Learned estimates of DFT results for possibly hypothetical materials (not simulated directly)

We ran ML-DFT (r2SCAN) on a neutral missing antimony atom in PaSbO₄ [#33] (at the Sb-rich extreme) and found that its defect formation energy is 5.35 eV.